Estimated by a model fitted to DFT

CuAu-I ordered In0.5Ga0.5As, carbon–yttrium defect pair (C(As)–Y(Ga)), an ordered alloy by estimated HSE → binding energy (positive if they attract) (between neutral defects) 0.31 eV
zinc-blende ZnS, interstitial tantalum diffusion, singly positive by ML-estimated r²SCAN → migration barrier 1.18 eV
diamond cubic Si, lanthanum–nitrogen defect pair (La(Si)–N(i)) by ML-estimated HSE (remark: shallow levels aren't counted) → transition level above valence band (+1/0) 0.31 eV
monoclinic HfO2 (P21/c), Re on Hf's site next to interstitial H by ML-HSE (remark: shallow levels aren't counted) → transition level above valence band (+4/+3) 1.69 eV
hexagonal GaN, germanium–tellurium defect pair (Ge(Ga)–Te(N)) by estimated HSE → binding energy (positive if they attract) (Fermi level at mid-gap) -0.57 eV
La2O3 (P-3m1), Ag migration by the interstitial mechanism, hexagonal, charge 0 by ML-predicted r²SCAN → migration barrier 0.78 eV
cubic ZnTe, arsenic–potassium defect pair (As(Te)–K(i)) by ML-predicted HSE → binding energy (positive if they attract) (As_Te(-1) + K_i(+1) → As_Te–K_i(0)) 0.53 eV
beta-Ga2O3 (C2/m), P on O's site next to interstitial C by ML-predicted HSE (remark: shallow levels aren't counted) → transition level below conduction band (+7/+5) 3.4 eV
4H-SiC, beryllium–germanium defect pair (Be(C)–Ge(C)) by ML-HSE → binding energy (positive if they attract) (Be_C(-2) + Ge_C(0) → Be_C–Ge_C(-2)) -0.04 eV
w-AlN, carbon–tellurium defect pair (C(Al)–Te(N)) by ML-estimated HSE → binding energy (positive if they attract) (between neutral defects) 4.27 eV
alpha-quartz SiO2, sodium–zirconium defect pair (Na(Si)–Zr(Si)) by surrogate HSE (remark: shallow levels aren't counted) → transition level below conduction band (+1/0) 6.2 eV
wurtzite ZnO, nitrogen–selenium defect pair (N(O)–Se(O)) by surrogate HSE (remark: shallow levels aren't counted) → transition level above valence band (+3/+1) 0.48 eV
rutile GeO2 (P42/mnm), Hf on Ge's site next to Lu on Ge's site by ML-estimated HSE → binding energy (positive if they attract) (Hf_Ge(0) + Lu_Ge(0) → Hf_Ge–Lu_Ge(0)) 0.19 eV
CaF2 (Fm-3m), Mo on Ca's site next to interstitial Be by ML-predicted HSE → binding energy (positive if they attract) (Mo_Ca(+1) + Be_i(+2) → Mo_Ca–Be_i(+3)) -0.61 eV
β-Si3N4 (P63/m), Na on Si's site next to O on N's site by ML-estimated HSE (remark: shallow levels aren't counted) → transition level above valence band (+1/0) 0.45 eV
zinc-blende GaAs (F-43m, cubic), oxygen–chlorine defect pair (O(As)–Cl(i)) by estimated HSE → binding energy (positive if they attract) (O_As(+1) + Cl_i(+1) → O_As–Cl_i(+2)) 0.68 eV